- tetragonal La2Ni3RhGe4 (space group P-4m2, No. 115): ML-r²SCAN elastic shear modulus 57 GPa
- cubic Sr4Be4Ge19 (space group I-43m, No. 217), Al(Ge): an ML model of the study of a defect (r2SCAN, against HSE06's band edges) (remark: further charges may be stable) ΔEf of the defect at midgap under optimal growth conditions for its formation 0.21 eV
- tetragonal EuBi2O4F (space group P4/mmm, No. 123), (001) slab, from the bulk band edges: ML-r²SCAN VBM depth below vacuum 5.69 eV
- orthorhombic Na7MnCdAg7O16 (space group Fmm2, No. 42), at 300 K: ML-r²SCAN lattice thermal conductivity without isotope scattering 4.6 W/(m K)
- amorphous SiNCl (atomic ratio Si:N:Cl = 64:18:18, 2.447 g/cm3): ML-r2SCAN+rVV10 (remark: a learned potential made the glass) modulus of elasticity in tension 106 GPa
- orthorhombic NaCdVO4 (space group Cmcm, No. 63): ML-HSE optical dielectric constant 3.47
- Zn0.4375Cd0.5625Se/Al0.625Ga0.375As0.6875P0.3125 on Zn0.5Cd0.5Se(001): ML-HSE06 + spin-orbit coupling (remark: this method failed a lab check) valence band offset ΔEv (positive if lower in Al0.625Ga0.375As0.6875P0.3125) -0.62 eV
- Nb2Mo2O11 (space group P21212): ML-r²SCAN optical dielectric constant 5.01
- PbHfO3/NaPdO3 heterojunction, coherently strained to (001)-oriented LaScO3: an ML model of a dielectric-dependent hybrid + spin-orbit coupling (remark: this method failed a lab check) conduction band offset ΔEc (positive if lower in PbHfO3) -1.53 eV
- In0.4375Ga0.5625As/In0.5Al0.0625Ga0.4375P on InP(110): ML-HSE06 + spin-orbit coupling (remark: this method failed a lab check) conduction band offset ΔEc (positive if lower in In0.4375Ga0.5625As) 0.35 eV
- Br in Ta at 400 K: ML-r²SCAN free energy of grain boundary segregation -1.58 eV
- Ta (110)/1L PtS2: ML-r2SCAN+rVV10 unrelaxed work of adhesion 5.37 J m⁻²